Estimated by a model fitted to DFT

crystal; space group; system; method; remark; result
monoclinic ordered Hf0.5Zr0.5O2; No. 7; interstitial O next to Si substituting for Hf (O_i–Si_Hf), chemically ordered alloy; surrogate HSE; -; binding energy (positive if they attract) (Fermi level at mid-gap) 0.92 eV
4H-SiC; No. 186; Cl interstitial defect next to Ga substituting for Si (Cl_i–Ga_Si); surrogate HSE; shallow levels aren't counted; transition level below conduction band (0/-2) 0.26 eV
monoclinic HfO2; P21/c; Al on Hf's site next to interstitial N; estimated HSE; shallow levels aren't counted; transition level above valence band (+2/+1) 1.72 eV
α-quartz SiO2; -; I substituting for O next to C substituting for O (I_O–C_O); ML-predicted HSE; -; binding energy (positive if they attract) (between neutral defects) 3.34 eV
β-Si3N4; P63/m; Lu on Si's site next to interstitial H; ML-predicted HSE; -; binding energy (positive if they attract) (between neutral defects) 4.58 eV
α-CaF2; -; Te substituting for F next to Ge substituting for Ca (Te_F–Ge_Ca); estimated HSE; -; binding energy (positive if they attract) (between neutral defects) 2.09 eV
monoclinic ZrO2; No. 14; interstitial O next to La substituting for Zr (O_i–La_Zr); ML-estimated HSE; -; binding energy (positive if they attract) (La_Zr(-1) + O_i(-2) → La_Zr–O_i(-3)) 0.16 eV
2H-WSe2; -; Sr substituting for W next to B substituting for W (Sr_W–B_W); ML-HSE; shallow levels aren't counted; transition level above valence band (+1/0) 0.05 eV
rutile SnO2; -; Be interstitial defect next to Hf substituting for Sn (Be_i–Hf_Sn); ML-estimated HSE; -; binding energy (positive if they attract) (Fermi level at the conduction band's bottom) 0.21 eV
sapphire (Al2O3); -; K substituting for Al next to Hf substituting for Al (K_Al–Hf_Al); ML-estimated HSE; -; binding energy (positive if they attract) (Hf_Al(0) + K_Al(-2) → Hf_Al–K_Al(-2)) 0.45 eV
c-Si; -; P substitutional next to a C substitutional (P_Si–C_Si); ML-predicted HSE; -; binding energy (positive if they attract) (C_Si(0) + P_Si(+1) → C_Si–P_Si(+1)) -0.57 eV
Ge-I; -; Mn interstitial defect next to a S substitutional (Mn_i–S_Ge); ML-HSE; -; binding energy (positive if they attract) (S_Ge(0) + Mn_i(+1) → S_Ge–Mn_i(+1)) 1.44 eV
β-Ga2O3; No. 12; interstitial O next to a Na interstitial defect (O_i–Na_i); ML-predicted HSE; -; binding energy (positive if they attract) (Fermi level at the host's own trapped hole's level) -0.17 eV
cubic Y2O3; Ia-3; Ge on Y's site next to interstitial C; ML-estimated HSE; shallow levels aren't counted; transition level above valence band (-1/-3) 4.4 eV
wurtzite AlN; No. 186; La substituting for Al next to Cl substituting for N (La_Al–Cl_N); ML-HSE; -; binding energy (positive if they attract) (between neutral defects) 0.6 eV
2H-MoS2; -; Sb substituting for Mo next to Nb substituting for Mo (Sb_Mo–Nb_Mo); ML-predicted HSE; shallow levels aren't counted; transition level above valence band (-1/-2) 0.28 eV
monoclinic ZnGaInO4; No. 10; Lu substituting for Zn next to Li substituting for Zn (Lu_Zn–Li_Zn), chemically ordered alloy; surrogate HSE; -; binding energy (positive if they attract) (Li_Zn(-1) + Lu_Zn(+1) → Li_Zn–Lu_Zn(0)) 0.52 eV
hexagonal BN; -; N-site vacancy next to Nb substituting for B (V_N–Nb_B); ML-estimated HSE; shallow levels aren't counted; transition level above valence band (+1/0) 2.72 eV
C; Fd-3m; Bi on C's site next to P on C's site; estimated HSE; -; binding energy (positive if they attract) (Bi_C(-1) + P_C(0) → Bi_C–P_C(-1)) 0.68 eV
hafnon (HfSiO4); -; vanadium interstitial defect next to Y substituting for Hf; ML-HSE; -; binding energy (positive if they attract) (Y_Hf(-1) + vanadium_i(0) → Y_Hf–vanadium_i(-1)) 0.28 eV
bixbyite In2O3; No. 206; interstitial O next to C substituting for O (O_i–C_O); ML-estimated HSE; shallow levels aren't counted; transition level above valence band (+5/+4) 0.57 eV
ceria (CeO2); -; Li substituting for Ce next to Ga substituting for Ce (Li_Ce–Ga_Ce); ML-predicted HSE; shallow levels aren't counted; transition level below conduction band (+1/0) 2.69 eV
zinc-blende GaP; No. 216; K interstitial defect next to Ti substituting for Ga (K_i–Ti_Ga); ML-HSE; shallow levels aren't counted; transition level above valence band (+2/+1) 0.62 eV
wurtzite GaN; No. 186; O interstitial defect next to Mg substituting for Ga (O_i–Mg_Ga); ML-predicted HSE; -; binding energy (positive if they attract) (Fermi level at the valence band's top) 1.3 eV